Estimates, from a fitted model

Columns: ML-estimated enthalpy of formation [eV/atom]; ML-estimated volume per atom [Å³]; ML-estimated thermal conductivity [W/(m K)]
NaMg 0.02 30.0 62
Ag2Sb 0.01 20.4 25
Hf0.69Y0.31O1.943 [Fm-3m, #225] -3.89 12.06 2.8
MgTl2 -0.05 25.3 42
NaCu2AsO5 -1.36 12.12 2.8
PdSiS3 [Pnma, #62] -0.65 21.0 7.7
CdClH -0.62 19.46 1.4
O7SbHo3 -3.30 13.04 1.7
Co4B3 -0.29 8.44 15
MgSi -0.10 19.13 18
Co2(SO4)3 -1.42 12.23 3.9
Sm2CdBr8 -1.89 30.2 0.46
LaGaH6 [R-3m] -0.24 10.23 3.0
Mn2SrSO6 -2.30 13.11 1.7
La2Ga2NiN2O12 -1.99 11.98 2.2
PtN 0.35 11.74 76
Nb5P4 [I4/m, #87] -0.91 16.19 14
CrSeO5 [P21/m, #11] -1.29 12.73 5.1
InIO -1.29 24.8 2.8
Cu4S -0.10 13.47 9
OsIn2 0.01 19.15 7.6
HoIn6Co2 -0.26 20.5 20
Lu2CoNi6 -0.39 13.65 21
S4Pb -0.21 24.3 1.0
BiSe2 -0.26 27.4 1.1
InPt -0.55 19.33 44
Tb6Ca6Se5S10 -2.34 25.6 2.1
EuVTe4 -0.80 29.7 1.2
La0.92Bi0.08F2.9 -4.28 14.11 2.1
Ti1.5Mn1.5 -0.27 14.03 23
DySbO4 -2.69 12.74 5.6
Cs2NaAlBr6 -1.88 34.2 0.41